Estimates, from a fitted model

For each compound: ML-estimated bulk modulus B [GPa]; ML-estimated room-temperature thermal conductivity [W/(cm K)]
Ti₂Zr, 98 0.163
NiIn₂, 94 1.01
P₂Mo₃O₁₁, 100 0.078
NaCr₀.₃V₀.₇Si₂O₆, 112 0.0408
K2Cu3As2O6F6, 40.2 0.0195
HgCa₂, 31.1 0.393
cubic Zn₀.₈₈Fe₀.₁₂Se (F4̄3m, cubic), 62 0.0363
orthorhombic FePr₃O₆ (Cmc2₁, orthorhombic), 135 0.0269
MgSb₂F₁₂, 22.0 0.0223
Bi₃CrLi₂, 36.3 0.102
Fe₃Mg₃Ba₂Cl₁₆, 30.0 0.0103
Y₃Ga₂O, 92 0.128
Na0.968Ca0.032Al0.98Mg0.02Si2O6, 136 0.059
Mg₅CaLiF₁₃, 87 0.0398
IrPd, 266 1.04
Ti3SiGeC3, 167 0.302